## AgBiGa4S8 (space group Fddd), Mg on Ag's site
ML-hybrid DFT (HSE06) results
remark: further charges may be stable
transition level above valence band (+1/0): 2.24 eV

## Fd-3m MgAl2O4(111) on P63/mmc MoTe2(0001)
ML-r2SCAN+rVV10 results
remark: this method failed a lab check
work of separation: 0.79 J/m²